Predictions of a model fitted to DFT for materials that may not exist (not first-principles results).

Crystal & Symmetry & Method & Result \\
\hline
PdC (100) surface & Cmcm, #63 & ML-DFT-PBEsol & specific surface energy 1.01 J/m2 \\
Cd$_3$Cu$_3$Bi$_2$As$_5$ & P4$_2$/mmc, #131 & ML-r²SCAN+rVV10 & predicted band-gap energy 0.00 eV \\